Approximate values from a learned model for known or invented materials (not simulated directly)

compound; space group; case; method; remark; result
Hf4CuSi4/gallium nitride (0001) Schottky contact; -; -; ML-r²SCAN with HSE06 band edges; this method failed a lab check; Schottky barrier height for electrons 0.33 eV
Cd3ZnTe4; #121; Cu interstitial (Cu_i); an ML model of the study of a defect (r²SCAN, against HSE06's band edges); further charges may be stable; mid-gap defect formation energy in the most favourable chemical-potential limit 1.01 eV
Ca3Ac6V8P4O42; #2; -; ML-r²SCAN+U and HSE06; -; ε_inf 3.46
HfSnS3; #62; Fe dopant on a Hf site (Fe_Hf); ML-r²SCAN+rVV10 with HSE06 band edges; further charges may be stable; (-1/0) charge transition level above the VBM 0.26 eV
sodium chloride (100)/titanium carbide (100); -; -; ML-r²SCAN+rVV10; this method failed a lab check; ideal work of separation (W_sep) 0.37 J m⁻²
Cu2CdGeSe3S; #8; Co dopant on a Cu site (Co_Cu); ML-HSE06; further charges may be stable; (0/+1) charge transition level above the VBM 0.84 eV
elemental ruthenium (Ru); #194; dilute Pt dopant; ML-r²SCAN; -; impurity solution energy relative to its pure element 0.10 eV
Rb2UO2Se2; #218; -; ML-HSE06; -; ε_inf 4.44